Approximate values from a learned model for possibly hypothetical materials (not first-principles results):

Q: What does ML-r2SCAN and HSE06 give for BaPuIn3HO6 (P1)?
A: The static dielectric constant ε_0 is 18.2.

Q: What does ML-r2SCAN+U, with HSE06's ε∞ give for MgNb₇V₇AsO₃₂ (P1, triclinic)?
A: The static dielectric constant ε_0 is 32.3.

Task: estimate the ML-r2SCAN and HSE06 result for ordered K₀.₅Na₀.₅YCO₃F₂ (P2₁/c, monoclinic).
Answer: static dielectric constant ε_0 7.4

Task: estimate the ML-r2SCAN and r2SCAN+rVV10 result for KMg₂AlSe₄ (I-42m, tetragonal).
Answer: static dielectric constant ε_0 7.5

Q: What does ML-r2SCAN and r2SCAN+rVV10 give for CdTe₃P₄S₁₂ (R3, rhombohedral)?
A: The static dielectric constant ε_0 is 19.2.

Q: What does ML-r2SCAN meta-GGA give for SrGeSb₂O₈ (C2/c, monoclinic)?
A: The static dielectric constant ε_0 is 10.5.

Q: What does ML-r2SCAN0 give for Cs6Sr2Sn3W3O32 (P-1)?
A: The static dielectric constant ε_0 is 7.7.

Task: estimate the ML-HSE06 hybrid DFT result for CaMgW₂O₈ (R3, rhombohedral).
Answer: static dielectric constant ε_0 9.7

Task: estimate the ML-r2SCAN meta-GGA result for samarium scandate (Pnma, orthorhombic).
Answer: static dielectric constant ε_0 24.4

Q: What does ML-r2SCAN and r2SCAN+rVV10 give for Mo₃SBr₇ (P-3m1, trigonal)?
A: The static dielectric constant ε_0 is 6.02.

Task: estimate the ML-r2SCAN+U and HSE06 result for RbU₂O₅F (P4/mmm, tetragonal).
Answer: static dielectric constant ε_0 18.4

Task: estimate the ML-r2SCANh result for MgBe₂O₃ (Cc, monoclinic).
Answer: static dielectric constant ε_0 7.1

Task: estimate the ML-r2SCAN and HSE06 result for CoRh₂S₄ (Fd-3m, cubic).
Answer: static dielectric constant ε_0 13.9

Q: What does ML-PBEsol+U give for Ba₂NiCrO₆ (Fm-3m, cubic)?
A: The static dielectric constant ε_0 is 38.5.

Q: What does ML-r2SCAN+U and HSE06 give for Cs₂ThBr₆ (Fm-3m, cubic)?
A: The static dielectric constant ε_0 is 6.8.

Task: estimate the ML-r2SCANh result for BaGeO₂S (Cmcm, orthorhombic).
Answer: static dielectric constant ε_0 8.6